About these data: all values are estimated by a machine-learned model of the named method and are neither calculated nor measured. Some random noise has been added.

With exchange and correlation described by ML-predicted r2SCAN+rVV10, the interfacial work of separation (both surfaces relaxed, impurity retained by the one that binds it more strongly) for the interface between NiAl(110) and baddeleyite-type HfO2(111) containing 9.6e14 atoms/cm² of S (remark: this method failed a lab check: a work of adhesion's change between two substrates) is about 0.49 J/m².
For a system consisting of an interface holding B at 0.56 monolayer coverage between Au(111) and rock salt-type SrO(001) (remark: this method failed a lab check: a work of adhesion's change between two substrates), the ML-predicted r2SCAN+rVV10 impurity-modified work of separation is about 2.2 J/m².
Based on ML-predicted r2SCAN+rVV10, the relaxed separation work (lower of the values for leaving the impurity on the film or on the substrate) for a film of Pd(111) on monoclinic tungsten trioxide-type WO3(010) with 0.35 ML of B at the interface (remark: this method failed a lab check: a work of adhesion's change between two substrates) is estimated at 1.48 J/m2.
Turning to Rh(111)/YF3(010) (β-YF3 structure) with 9.9 O atoms per square nanometre between film and substrate (remark: this method failed a lab check: a work of adhesion's change between two substrates), the ML-predicted r2SCAN+rVV10 interfacial work of separation amounts to about 0.5 J/m2.
As for Cu3Au(111) in contact with rutile-type IrO2(101) across an interface containing a sheet density of 9.2e14 O atoms per cm² (remark: this method has passed no lab check, and failed one on pairs that react), the relaxed work of separation (cost per unit area of detaching the film, with the impurity on the more favourable face) with ML-predicted r2SCAN+rVV10 comes out at 2.29 J/m2.
Note that the ML-predicted r2SCAN impurity-modified work of separation for an interface holding 0.21 ML of B between Re(0001) and PdSi(011) (MnP structure) (remark: not checked against measurements) is 2.9 J/m².
At the ML-predicted r2SCAN level, the work of adhesion (energy per area to part the interface into relaxed surfaces, leaving the impurity where the energy is lower) for CrB-type TaB(111) covered first with 7.4 atoms of Zr per square nanometre and then with CuAu(101) (remark: not checked against measurements) is 3.0 J/m2.
The ML-predicted r2SCAN+rVV10 value of the interfacial work of separation for C49-type TiSi2(111) coated with Cu3Au(111), with 2.9 atoms/nm² of H at the boundary (remark: this method has passed no lab check, and failed one on pairs that react) is 2.2 J/m².
